crystal  method  interface energy [J/m2]
Ni3Si on GaP(110)  ML-r2SCAN  1.09
TiPdGe on AlGaN2(000-1)  ML-r2SCAN  0.01
ScNiGa2 on diamond(001)  ML-r2SCAN  3.79
AuAl2 on Cd2SeTe(001)  ML-r2SCAN  0.67
VGe2 on Cd2SeTe(110)  ML-r2SCAN  1.12
La5Si3 on AlN(0001)  ML-r2SCAN  1.49
FeGe on AlGaN2(000-1)  ML-r2SCAN  2.24
ZrN on GaAs(001)  ML-r2SCAN  1.38
HfN on BP(001)  ML-r2SCAN  1.00
ErH2 on AlSb(110)  ML-r2SCAN  0.53
YPt2 on ZnSe(001)  ML-r2SCAN  -0.03
Ni on β-Ga2O3(001)  ML-r2SCAN  2.15
Pd2Si on SiGe(001)  ML-r2SCAN  0.96
VPt on In2AsP(001)  ML-r2SCAN  0.74
V3Ir on AlGaN2(10-10)  ML-r2SCAN  1.97
IrGe on GaP(001)  ML-r2SCAN  0.95
HfGa2 on GaAs(001)  ML-r2SCAN  0.79
Ir2Si on Cd2SeTe(110)  ML-r2SCAN  1.21
PdGa5 on Si(111), with segregated O  ML-r2SCAN  -0.64
Mo on AlSb(001)  ML-r2SCAN  1.21
Zr3Fe on Ge(110)  ML-r2SCAN  -0.73
Ni3Si on ZnSe(001)  ML-r2SCAN  1.52
V3Rh on β-Ga2O3(001)  ML-r2SCAN  0.24
PtGa2 on CdZnTe2(110)  ML-r2SCAN  0.77
NbIr3 on CdZnTe2(110)  ML-r2SCAN  1.51
MgAg on GaN(000-1)  ML-r2SCAN  1.21
Ni2B on c-BN(001)  ML-r2SCAN  4.18
ZrRuSi on AlSb(001)  ML-r2SCAN  0.95
AuCu on AlN(0001)  ML-r2SCAN  1.88
SrGe on GaAs(001)  ML-r2SCAN  -0.40
AuCu3 on CdS(000-1)  ML-r2SCAN  0.76
CaAu5 on AlN(000-1)  ML-r2SCAN  1.12